Surrogate-model predictions

ML-estimated HSE06 predicts that a Ni atom at an interstitial site beside Se on the O site in monoclinic HfO2 (remark: shallow levels aren't counted) has a +2/+1 thermodynamic level (from VBM) of 2.41 eV.